Machine-learning estimates, not calculations

Calculations on a gallium atom occupying an aluminum site paired with gallium at a nitrogen site in wurtzite AlN with ML-estimated HSE06 yield a defect-pair binding energy for Ga_Al(0) + Ga_N(-1) → Ga_Al–Ga_N(-1) of 0.4 eV.

With ML-predicted HSE06, we obtain for the Mo_Ga-Sb_Ga complex in β-Ga2O3 an association energy for Mo_Ga(+3) + Sb_Ga(+2) → Mo_Ga–Sb_Ga(+5) of -1.95 eV.